double perovskite Ba<sub>2</sub>CdTeO<sub>6</sub>, for T = 300 K
functional: ML-r²SCAN+rVV10
k<sub>L</sub> (no isotope scattering): 3.0 W/mK

Sr5Cu5Cl8F12 [P21]
functional: ML-r²SCAN, quasi-harmonic to first order
mean linear thermal expansion coefficient at room temperature from r2SCAN: 23 ppm/K

LuAl<sub>24</sub>Ga<sub>5</sub>Pd<sub>6</sub>Pt<sub>3</sub> [P6/mmm, No. 191], (20-21) surface plane
functional: ML-r2SCAN meta-GGA
WF: 4.3 eV

RbCoO<sub>2</sub> [C2/c, No. 15]
functional: ML-r²SCAN+rVV10
shear modulus: 18 GPa

Ni(TeO<sub>3</sub>)<sub>2</sub> [P2<sub>1</sub>/c, No. 14]
functional: ML-r²SCAN+U
ε(0): 15

Fe<sub>4</sub>C [Pm-3m, No. 221]
functional: ML-r2SCAN meta-GGA
average linear thermal expansivity at room temperature: 10 ppm/K

Rh on BP(001)
functional: ML-r2SCAN meta-GGA
γ<sub>int</sub>: 0.3 J/m²

PdAg [P6<sub>3</sub>/mmc, No. 194], (20-21) surface plane
functional: ML-r2SCAN meta-GGA
WF: 4.8 eV